Estimated by a model fitted to DFT

NdCd (100)/YbIn (111) by ML-estimated r2SCAN+rVV10 → W_sep 2.2 J/m2
ferroelectric orthorhombic ZrO2 (100)/HfGeO4 (001) by ML-estimated r2SCAN+rVV10 → W_sep 2.6 J/m2
Cr5B3 (101)/CoPt (001) by ML-estimated r2SCAN+rVV10 → W_sep 5.5 J/m2
R-3m PtTe(0001) on Pm-3n V3Sn(100) by ML-estimated r2SCAN+rVV10 → W_sep 2 J/m2
SrIn2O4 (001)/AgCl (110) by ML-estimated r2SCAN+rVV10 → W_sep 1.1 J/m2
YB12 (111)/Cu (100) by ML-estimated r2SCAN+rVV10 → W_sep 3.9 J/m2
Y2BiO2 (001)/Ge (110) by ML-estimated r2SCAN+rVV10 (remark: this method failed a lab check: work of separation) → W_sep 2.5 J/m2
Pd (111) on FeSi-type RhSi (110) by ML-estimated r2SCAN+rVV10 (remark: this method has passed no lab check, and failed one on pairs that react) → W_sep 3.8 J/m2
Im-3m Mo(110) on P4mm PbTiO3(100) by ML-estimated r2SCAN+rVV10 (remark: this method failed a lab check: work of separation) → W_sep 2.3 J/m2
MoO3 (100)/CaGeN2 (110) by ML-estimated r2SCAN+rVV10 → W_sep 0.8 J/m2
P4/nmm ThOSe(001) on I-42m Cu2HgSiTe4(001) by ML-estimated r2SCAN+rVV10 → W_sep 0.3 J/m2
I41/amd Mo2N(100) on P6/mmm MgB2(10-11) by ML-estimated r2SCAN+rVV10 → W_sep 2.9 J/m2
Sr (001) on rock salt-type KBr (001) by ML-estimated r2SCAN+rVV10 (remark: this method failed a lab check: a work of adhesion's change between two substrates) → W_sep 0.3 J/m2
PdSe2 (001)/ZnAl2O4 (100) by ML-estimated r2SCAN+rVV10 → W_sep 0.6 J/m2
CaAgAs (0001)/Ac2O3 (0001) by ML-estimated r2SCAN+rVV10 → W_sep 0.7 J/m2
AlB2 (0001)/PrB6 (111) by ML-estimated r2SCAN+rVV10 → W_sep 2.4 J/m2
Fm-3m Au(100) on Pm-3n Mo3Si(100) by ML-estimated r2SCAN+rVV10 → W_sep 3.4 J/m2
TiGe2 (010)/LuMg (100) by ML-estimated r2SCAN+rVV10 → W_sep 2.9 J/m2
PtGe2 (110)/AlSb (100) by ML-estimated r2SCAN+rVV10 (remark: this method failed a lab check: work of separation) → W_sep 1.3 J/m2
Na2HgO2 (001)/MgF2 (101) by ML-estimated r2SCAN+rVV10 → W_sep 0.3 J/m2
Pm-3m PrHg(110) on Immm LiC(101) by ML-estimated r2SCAN+rVV10 (remark: this method failed a lab check: work of separation) → W_sep 0.9 J/m2
tetragonal GeO2 (110)/NiCl2 (0001) by ML-estimated r2SCAN+rVV10 → W_sep 0.3 J/m2
Fe3C (010)/MgGeN2 (100) by ML-estimated r2SCAN+rVV10 (remark: this method failed a lab check: work of separation) → W_sep 2.7 J/m2
tetragonal MoO2 (001)/Ti6O (10-10) by ML-estimated r2SCAN+rVV10 → W_sep 4.9 J/m2